Machine-learning estimates for real and hypothetical materials (not calculations)

We ran ML-r²SCAN+rVV10 on non-crystalline As7Se52Te41 (remark: a learned potential made the glass) and found that its Young's modulus is 16 GPa.
When MgCu2Si (Pnma, no. 62) is calculated with ML-r²SCAN+rVV10, the bulk modulus is 108 GPa.
When amorphous Al2Mg2O5 deposited on Ge is calculated with ML-r²SCAN with hybrid band edges (remark: a learned potential made the glass; this method failed a lab check), the electron barrier is 2.6 eV.
When the (110) surface of Au2ZrO5 (C2/c) is calculated with ML-RPBE, the adsorption energy of NH by RPBE is 1.2 eV.